Surrogate-model predictions

formula; method; remark; work of separation [J/m²]
hexagonal Mg (10-10) grown on cubic MgPd (110); estimated r²SCAN+rVV10; -; 1.88
V (110) deposited on MgWO4 (010) (wolframite structure); estimated r²SCAN+rVV10; this method failed a lab check: a work of adhesion's change between two substrates; 2.44